However they are worded, all statements below give machine-learned estimates of the named method's results, not calculations or measurements. Some random noise has been added.

For reference, the estimated HSE06 neutral-pair binding energy (positive when the pair is more stable than its separate neutral parts) for substitutional C on the N site and the Mn_i defect on neighbouring sites in BN (P63/mmc) is about 4.3 eV.
Entry for ZnTe containing one N atom in an interstitial position and substitutional Zr on the Zn site as nearest neighbours: estimated HSE06 neutral-state binding energy = 4.4 eV.
Property: complex binding energy (sum of the two neutral formation energies minus that of the neutral pair); system: P substituting for O next to the Pd-on-Ga substitution in Ga2O3 (C2/m); estimated HSE06 value: 0.31 eV.
When one Na atom in an interstitial position directly beside one Mn atom in an interstitial position in HfO2 (P21/c) is treated with estimated HSE06, the neutral-pair binding energy is about 1.13 eV.
Modelling monolayer WS2 containing the vanadium adatom and a vacant S site as nearest neighbours with estimated HSE06, one finds that the association energy (energy released on pairing, with all species neutral) is about 2.9 eV.
Based on estimated HSE06, the pair binding energy (neutral charge states, negative if unbound) for Bi substituting for Ti as a nearest neighbour of H at an interstitial site in rutile TiO2 is estimated at 0.7 eV.
For the nearest-neighbour configuration of a vacancy left by a missing N atom and an extra Mn atom between lattice sites in AlN, estimated HSE06 gives the pair binding energy (neutral charge states, negative if unbound) as 3.0 eV.
The estimated HSE06 prediction for the binding energy (energy released when two neutral defects form a neutral pair) of a pair of adjacent defects in hafnon, HfSiO4 comprising substitutional La on the Si site and interstitial F is about 0.98 eV.
Question: For θ-Al2O3 with Y occupying one Al site sitting right next to Zn occupying one Al site, what is the binding energy (cost of moving the two defects far apart, all species neutral) in estimated HSE06? Answer: about 1.1 eV.
